Surrogate-model predictions

- Fm-3m Au(110) on Fm-3m Co2MnGe(110): surrogate r2SCAN+rVV10 ideal work of separation 2.89 J/m2
- film of hexagonal ScB2 (0001) on hexagonal Sc5Ge3 (0001): surrogate r2SCAN+rVV10 ideal work of separation 4.52 J/m2
- film of monoclinic SnNb2O6 (100) on orthorhombic BeSiN2 (100): surrogate r2SCAN+rVV10 ideal work of separation 1.37 J/m2
- film of cubic Fe4N (100) on cubic LaMg (110): surrogate r2SCAN+rVV10 ideal work of separation 2.52 J/m2
- P6/mmm NbB2(0001) on P6422 TaSi2(0001): surrogate r2SCAN+rVV10 ideal work of separation 5.24 J/m2
- Ga (010) coating on TiSi-ended Ti5Si3 (10−11): surrogate r2SCAN+rVV10 (remark: this method has passed no lab check, and failed one on pairs that react) ideal work of separation 2.8 J/m2
- Im-3m Cr(100) on F-43m AlAs(110): surrogate r2SCAN+rVV10 (remark: this method failed a lab check: work of separation) ideal work of separation 2.03 J/m2
- film of tetragonal PdHg (101) on hexagonal MoN (10-11): surrogate r2SCAN+rVV10 ideal work of separation 2.29 J/m2
- film of cubic NiSi2 (110) on cubic AgCl (100): surrogate r2SCAN+rVV10 (remark: this method failed a lab check: work of separation) ideal work of separation 0.86 J/m2
- film of tetragonal Ba2ZnN2 (001) on tetragonal Cu2ZnGeTe4 (001): surrogate r2SCAN+rVV10 ideal work of separation 1.54 J/m2
- film of cubic FeNi3 (100) on rhombohedral Ni3Se2 (11-20): surrogate r2SCAN+rVV10 ideal work of separation 3.66 J/m2
- P63/mmc NiAs(10-10) on Fm-3m Co2FeAl(110): surrogate r2SCAN+rVV10 ideal work of separation 2.49 J/m2